Crystal  Symmetry  Functional  Characteristic Debye temperature Θ [K]
MoPd₈  I4/mmm  ML-r2SCAN  329
Y₂PdSi₂  C2/m  ML-r2SCAN  406
Au₂Be₁₇  R3̄m  ML-r2SCAN  723
LaY₂Si₂Te  Pmmn  ML-r2SCAN  314
AcLaSbAs  Amm2  ML-r2SCAN+rVV10  231
Ta₂NbO₇F  Cmmm  ML-r2SCAN  603
MnCuPdPt  Pmmm  ML-r2SCAN  324
C₄H₅N₉Mg  P2₁/c  ML-r2SCAN+rVV10  375